Surrogate-model predictions

Crystal; Method; Remark; W_sep [J m⁻²]
cubic RuAl(110) with a trigonal Ti2O(0001) overlayer; estimated r²SCAN+rVV10; -; 5.2
orthorhombic Sb2Se3(100) with a cubic LaMg(110) overlayer; estimated r²SCAN+rVV10; this method failed a lab check: work of separation; 2.32
α-ThSiO4(110) with an orthorhombic AlGaN2(010) [wurtzite (10-10)] overlayer; estimated r²SCAN+rVV10; -; 1.18
P63/m AcCl3(10-10) on Pnma BaSi2O5(100); estimated r²SCAN+rVV10; -; 0.65
trigonal PtS2(0001) with a hexagonal PdTe(0001) overlayer; estimated r²SCAN+rVV10; this method failed a lab check: work of separation; 0.91
I4/mmm WSi2(001) on Pnma ThSe2(001); estimated r²SCAN+rVV10; this method failed a lab check: work of separation; 1.43
cubic YPt3(110) with a hexagonal YGa2(0001) overlayer; estimated r²SCAN+rVV10; -; 4.29
orthorhombic InPO4(011) with a tetragonal Cr5B3(001) overlayer; estimated r²SCAN+rVV10; this method failed a lab check: work of separation; 2.72
monoclinic Y2GeO5(10-1) with a hexagonal Pd2Si(10-10) overlayer; estimated r²SCAN+rVV10; this method failed a lab check: work of separation; 1.08
P4/mmm NbIr(110) on Pm-3m ScPt3(110); estimated r²SCAN+rVV10; -; 4.96
cubic TaN(100) with a cubic NiMnSb(100) overlayer; estimated r²SCAN+rVV10; -; 2.28
fcc Cu(100) with a rutile RuO2(101) overlayer; estimated r²SCAN+rVV10; -; 1.93
cubic AgBr(100) with a cubic NbN(100) overlayer; estimated r²SCAN+rVV10; this method failed a lab check: work of separation; 0.9
P63/mmc Ti2AlC(0001) on Pa-3 CuS2(100); estimated r²SCAN+rVV10; -; 5.26
F-43m InSb(100) on Pnma SrZnO2(101); estimated r²SCAN+rVV10; -; 1.03
Pm-3m YZn(110) on I-42d MgGeAs2(110); estimated r²SCAN+rVV10; this method failed a lab check: work of separation; 1.98